Machine-learning estimates, not calculations

{"compound": "Mg (10-10)/SnF3 (111) interface", "method": "surrogate r2SCAN+rVV10", "remark": "this method failed a lab check: work of separation", "work of interfacial separation [J/m²]": 1.4}
{"compound": "C2/m Ti8Se3(20-1) on Fm-3m Cu(111)", "method": "surrogate r2SCAN+rVV10", "work of interfacial separation [J/m²]": 3.56}
{"compound": "Pnma Co2Si(101) on Cmcm ZrGe2(021)", "method": "surrogate r2SCAN+rVV10", "work of interfacial separation [J/m²]": 3.58}
{"compound": "SrTiO3 (110)/Si3Ge (112) [diamond structure (110)] interface", "method": "surrogate r2SCAN+rVV10", "work of interfacial separation [J/m²]": 1.92}
{"compound": "P4/mbm Ta3B2(111) on P63mc BeO(10-10)", "method": "surrogate r2SCAN+rVV10", "remark": "this method failed a lab check: work of separation", "work of interfacial separation [J/m²]": 2.25}
{"compound": "KCl (100)/wurtzite CuI (11-20) interface", "method": "surrogate r2SCAN+rVV10", "work of interfacial separation [J/m²]": 0.17}
{"compound": "R-3 Mo3Te4(10-11) on Fm-3m CsH(100)", "method": "surrogate r2SCAN+rVV10", "remark": "this method failed a lab check: work of separation", "work of interfacial separation [J/m²]": 0.46}
{"compound": "SrHg (100)/Li2Te (111) interface", "method": "surrogate r2SCAN+rVV10", "remark": "this method failed a lab check: work of separation", "work of interfacial separation [J/m²]": 0.66}
{"compound": "P63/mmc MnBi(10-10) on Imma BaPbO3(001)", "method": "surrogate r2SCAN+rVV10", "remark": "this method failed a lab check: work of separation", "work of interfacial separation [J/m²]": 2.59}
{"compound": "GaP (110)/Na4OI2 (001) interface", "method": "surrogate r2SCAN+rVV10", "work of interfacial separation [J/m²]": 0.22}
{"compound": "tetragonal MoO2 (100)/HfO2 (010) [Pbca] interface", "method": "surrogate r2SCAN+rVV10", "remark": "this method failed a lab check: work of separation", "work of interfacial separation [J/m²]": 3.18}
{"compound": "Fm-3m Al(100) on P4/nmm TmOI(001)", "method": "surrogate r2SCAN+rVV10", "remark": "this method failed a lab check: work of separation", "work of interfacial separation [J/m²]": 0.3}
{"compound": "ThNi2 (10-11)/Hf2Si (211) interface", "method": "surrogate r2SCAN+rVV10", "work of interfacial separation [J/m²]": 3.45}
{"compound": "P-62m Pt2Ge(10-10) on P42/mnm RuO2(100)", "method": "surrogate r2SCAN+rVV10", "work of interfacial separation [J/m²]": 1.58}
{"compound": "FeNi3 (111)/Pt2B (0001) interface", "method": "surrogate r2SCAN+rVV10", "work of interfacial separation [J/m²]": 4.07}
{"compound": "I4/mcm Ta2Ni(101) on Fm-3m SrF2(110)", "method": "surrogate r2SCAN+rVV10", "remark": "this method failed a lab check: work of separation", "work of interfacial separation [J/m²]": 0.91}